Predictions of a model fitted to DFT for real and hypothetical materials (not calculations):

compound & space group & functional & remark & result \\
\hline
K$_{4}$Rb$_{3}$LiTh$_{2}$S$_{8}$ & P1, No. 1 & ML-r²SCAN+rVV10 & - & m$_{h}$* 4.8 m_e \\
junction between SrSn$_{0.5}$Ge$_{0.5}$O$_{3}$ and PbSn$_{0.5}$Ti$_{0.5}$O$_{3}$, pseudomorphic on K$_{0.5}$Ag$_{0.5}$NbO$_{3}$(001) & - & an ML model of a dielectric-dependent hybrid + SOC & this method failed a lab check & CBO (second layer relative to the first layer) 1.00 eV \\